Surrogate-model predictions

formula  functional  remark  W_sep [J/m^2]
P21/c MoO2(010) on Fm-3m DyH2(111)  ML-estimated r2SCAN+rVV10  -  2.75
Pmmn Cu3Al(100) on R-3m KNdTe2(0001)  ML-estimated r2SCAN+rVV10  this method failed a lab check: work of separation  0.37
Zn(0001)/KCl(001) interface  ML-estimated r2SCAN+rVV10  this method failed a lab check: a work of adhesion's change between two substrates  0.29
Ba₃P₁₄(010) (P2₁/c) on GdVO₄(110) (I4₁/amd)  ML-estimated r2SCAN+rVV10  -  0.66
Cmcm BaPd(111) on Fm-3m TaN(100)  ML-estimated r2SCAN+rVV10  -  1.26
Fm-3m Th(111) on P63/mmc ZrNi3(0001)  ML-estimated r2SCAN+rVV10  -  3.33
Ir₂Si(001) (Pnma) on ZnO(101̄0) (P6₃mc)  ML-estimated r2SCAN+rVV10  this method failed a lab check: work of separation  1.75
Immm V3B4(001) on P63/mmc Mg(10-10)  ML-estimated r2SCAN+rVV10  -  2.69
Zr₂Ni(110) (I4/mcm) on HfW₂(111) (Fd3̄m)  ML-estimated r2SCAN+rVV10  -  5.66
Zr₃AlN(001) (Cmcm) on Li(110) (Im3̄m)  ML-estimated r2SCAN+rVV10  -  1.8
GaSb(111)A (F4̄3m) on MgB₄(100) (Pnma)  ML-estimated r2SCAN+rVV10  -  0.82
YPt₃(100) (Pm3̄m) on AlAs(110) (F4̄3m)  ML-estimated r2SCAN+rVV10  this method failed a lab check: work of separation  3.3
Ni(111) on NiGe(011) (MnP structure)  ML-estimated r2SCAN+rVV10  this method has passed no lab check, and failed one on pairs that react  3.11
Pm-3m ScPt3(110) on Fm-3m LaS(100)  ML-estimated r2SCAN+rVV10  -  2.83
Ti₆O(101̄0) (P3̄1c) on TaB₂(0001) (P6/mmm)  ML-estimated r2SCAN+rVV10  -  6.77
AgMg(110)/NaCl(001) interface  ML-estimated r2SCAN+rVV10  this method failed a lab check: a work of adhesion's change between two substrates  0.32
InGaP₂(100) (P4̄m2) [zincblende (110)] on Ca₃SnO(110) (Pm3̄m)  ML-estimated r2SCAN+rVV10  -  1.13
ZrAl₃(101) (I4/mmm) on TiTc(100) (Pm3̄m)  ML-estimated r2SCAN+rVV10  -  4.65
NbAs(103) (I4₁md) on Ba₂ZrS₄(110) (I4/mmm)  ML-estimated r2SCAN+rVV10  this method failed a lab check: work of separation  0.79
SiS₂(100) (Ibam) on CuGaS₂(103) (I4̄2d)  ML-estimated r2SCAN+rVV10  -  0.31
MoB(001) (I4₁/amd) on Ca₄Bi₂O(001) (I4/mmm)  ML-estimated r2SCAN+rVV10  this method failed a lab check: work of separation  1.24
TiTc(100) (Pm3̄m) on Y₄C₅(100) (Pbam)  ML-estimated r2SCAN+rVV10  -  2.36
TcP₃(100) (Pnma) on La₂O₂Se(011̄1) (P3̄m1)  ML-estimated r2SCAN+rVV10  -  0.91
P63/mmc Pt2Si3(10-10) on P42/ncm AuI(001)  ML-estimated r2SCAN+rVV10  this method failed a lab check: work of separation  0.33
I-42m V3S(101) on Pm-3m NdZn(111)  ML-estimated r2SCAN+rVV10  -  2.82
P63/mmc PtSn(10-10) on P21/c Pd7Se2(001)  ML-estimated r2SCAN+rVV10  -  2.41
Ti₂AlN(0001) (P6₃/mmc) on SiC(111)B (F4̄3m)  ML-estimated r2SCAN+rVV10  this method failed a lab check: work of separation  6.24
Im-3m W(110) on R-3m AgScO2(01-12)  ML-estimated r2SCAN+rVV10  this method failed a lab check: work of separation  2.42
ZrOS(110) (P2₁3) on AlP(100) (F4̄3m)  ML-estimated r2SCAN+rVV10  -  1.25
P-6m2 WN(10-10) on P63/mmc K3As(0001)  ML-estimated r2SCAN+rVV10  this method failed a lab check: work of separation  0.81
Sb(0001) (R3̄m) on Ni₃Ge(111) (Pm3̄m)  ML-estimated r2SCAN+rVV10  -  1.51
KO(010) (Cmce) on SiC₂N₄(100) (Pn3̄m)  ML-estimated r2SCAN+rVV10  -  0.85